# Surrogate-model predictions for known or invented materials (not simulated directly)

ML-r2SCAN+rVV10 run on monoclinic Th(SO4)2·9H2O [P2_1/m, monoclinic] finished: conduction-band effective mass = 12.4 m0
ML-r2SCAN+rVV10 run on monoclinic P2H6ClCuN7 [P2_1/c, monoclinic] finished: conduction-band effective mass = 19.8 m0
ML-r2SCAN+rVV10 run on orthorhombic C7H4S4O3Mg [Amm2, orthorhombic] finished: conduction-band effective mass = 2.9 m0
ML-DFT-r2SCAN run on monoclinic Ba6Mg7F26 [C2/m, monoclinic] finished: conduction-band effective mass = 0.55 m0
ML-DFT-r2SCAN run on monoclinic Rb5PaO5 [C2/m, monoclinic] finished: conduction-band effective mass = 0.58 m0
ML-DFT-r2SCAN run on triclinic CsRbLiCuF6 [P-1, triclinic] finished: conduction-band effective mass = 16.0 m0
ML-r2SCAN+U run on BiNiLa3O7 [Aem2] finished: conduction-band effective mass = 0.88 m0
ML-r2SCAN+rVV10 run on monoclinic SrAu2GeTe2S2 [C2, monoclinic] finished: conduction-band effective mass = 0.38 m0